Predictions of a model fitted to DFT (not calculations).

V3Ta2S (space group Pnma), (011) surface by ML-r2SCAN+rVV10 → γ_surf 2.60 J m⁻²
CuMg8 (space group I4/mmm), (301) surface by ML-DFT-r2SCAN → γ_surf 0.69 J m⁻²
Sr7PdSn8O24 (space group P4mm), (100) surface by ML-r2SCAN+rVV10 → γ_surf 1.48 J m⁻²
Ca2Hf3S8 (space group Pbam), (130) surface by ML-DFT-r2SCAN → γ_surf 0.56 J m⁻²
YRe (space group Pm-3m), (211) surface by ML-DFT-r2SCAN → γ_surf 0.96 J m⁻²
Mo3Fe (space group P4/nmm), (001) surface by ML-DFT-r2SCAN → γ_surf 2.54 J m⁻²
BaCaInGa (space group F-43m), (110) surface by ML-DFT-r2SCAN → γ_surf 0.53 J m⁻²
YCuZn3 (space group Cmcm), (010) surface by ML-DFT-r2SCAN → γ_surf 1.24 J m⁻²
FrTaO3 (space group Pm-3m), (211) surface by ML-r2SCAN+rVV10 → γ_surf 0.77 J m⁻²
Si2C (space group P43212), (001) surface by ML-DFT-r2SCAN → γ_surf 1.72 J m⁻²
Fr2PoCl6 (space group Fm-3m), (111) surface by ML-r2SCAN+rVV10 → γ_surf 0.16 J m⁻²
Ca5Zn2Al (space group I4/mcm), (001) surface by ML-DFT-r2SCAN → γ_surf 0.64 J m⁻²
SrV2O4 (space group P21/c), (011) surface by ML-r2SCAN+U → γ_surf 1.29 J m⁻²
Mn5Mo5Pt3Rh2 (space group P4/nmm), (101) surface by ML-DFT-r2SCAN → γ_surf 2.34 J m⁻²
Ni3Rh (space group Pnma), (001) surface by ML-DFT-r2SCAN → γ_surf 2.29 J m⁻²
BPF6 (space group Pmmn), (012) surface by ML-DFT-r2SCAN → γ_surf 0.03 J m⁻²
Y3Pd2 (space group R-3), (8-3-52) surface by ML-DFT (LDA) → γ_surf 1.27 J m⁻²
Y2Zn2Fe3Ni9 (space group P3), (11-20) surface by ML-DFT-r2SCAN → γ_surf 1.92 J m⁻²
BaBi2Ta2O9 (space group Cmc21), (511) surface by ML-DFT-r2SCAN → γ_surf 0.97 J m⁻²
Y2IrGa (space group P21/m), (10-2) surface by ML-DFT-r2SCAN → γ_surf 1.14 J m⁻²
AgCoTe2 (space group I-42d), (110) surface by ML-r2SCAN+rVV10 → γ_surf 0.50 J m⁻²
FeCoPt (space group Ama2), (100) surface by ML-DFT-r2SCAN → γ_surf 1.98 J m⁻²
Sr8O (space group Fm-3m), (211) surface by ML-DFT-r2SCAN → γ_surf 0.38 J m⁻²
AcIn11Al12N24 (space group Pm), (10-1) surface by ML-DFT-r2SCAN → γ_surf 1.65 J m⁻²
YSbOSe2 (space group P4/nmm), (102) surface by ML-r2SCAN+rVV10 → γ_surf 0.64 J m⁻²
Ti3Se2O4 (space group Pmmn), (001) surface by ML-DFT-r2SCAN → γ_surf 0.11 J m⁻²
Ti2Ru2Al (space group Immm), (112) surface by ML-DFT-r2SCAN → γ_surf 2.08 J m⁻²
ScGaTe3 (space group Cmc21), (100) surface by ML-r2SCAN+rVV10 → γ_surf 0.30 J m⁻²
Eu2IrN3 (space group Immm), (001) surface by ML-DFT-r2SCAN → γ_surf 1.21 J m⁻²
SmNi2Si2 (space group I4/mmm), (103) surface by ML-DFT-r2SCAN → γ_surf 1.53 J m⁻²
Co2Mn2O5 (space group P-1), (01-1) surface by ML-r2SCAN+U → γ_surf 0.99 J m⁻²
La2Al3As3S3 (space group Pmm2), (120) surface by ML-r2SCAN+rVV10 → γ_surf 0.83 J m⁻²